Please note that all values here are machine-learned estimates of the indicated method's results, not actual calculations or measurements. Some random noise has been added.

Based on ML-estimated DFT-HSE06, the Eb (energy cost of separating the pair) for neutral pair from neutral constituents for the V_{Hf}-S_{O} associate in HfO₂ (Pca2₁, #29) is estimated at about 3.72 eV.
In this work, the bulk-to-interface segregation energy for Se at a site normally held by Si at the interface that Si(001) forms with Er₅Si₃ (remark: an idealized interface) at the ML-estimated DFT-r2SCAN level is about -2.4 eV.
ML-estimated DFT-r2SCAN interface segregation energy (referenced to the dopant inside the semiconductor, negative if the best interface site attracts it) for the Ti₅Ge₃/SiGe(110) interface with substitutional As on the Si site (remark: an idealized interface): about -1.28 eV.
In this work, the pairing energy (energy cost of separating the pair) for neutral pair from neutral constituents for the complex formed by a Sn dopant on a Ge site and an interstitial Pt atom in zinc-blende SiGe (ordered alloy) at the ML-estimated DFT-HSE06 level is 0.3 eV.
What does ML-estimated DFT-r2SCAN give for the segregation energy of a single Bi atom replacing Si at an interface site in the Hf₂Si (CuAl2 type)/SiGe(001) stack (remark: an idealized interface)? about -1.3 eV.
The ML-estimated DFT-r2SCAN value of the segregation energy for the Co_i defect at the boundary between Ge(001) and a film of Hf₅Si₃ (remark: an idealized interface) is about -1.9 eV.
Density functional theory with ML-estimated DFT-r2SCAN puts the segregation energy for an extra Co atom between lattice sites at the interface between CaSi and SiGe(001) (remark: an idealized interface) at about -1.3 eV.
Checked the ML-estimated DFT-r2SCAN relaxed work of separation for an interface holding an amount of B equivalent to 0.62 ML between Ag(111) and Ta-terminated ε-TaN-type TaN(0001) (remark: not checked against measurements) and got 1.99 J m-2.
The short answer is that the ML-estimated r2SCAN+rVV10 relaxed separation work for Cu(111) on TiO2-terminated SrTiO₃(001) with Al at 13.2 atoms per nm² trapped beneath the film (remark: this method failed a lab check: a work of adhesion's change between two substrates) is 1.36 J m-2.
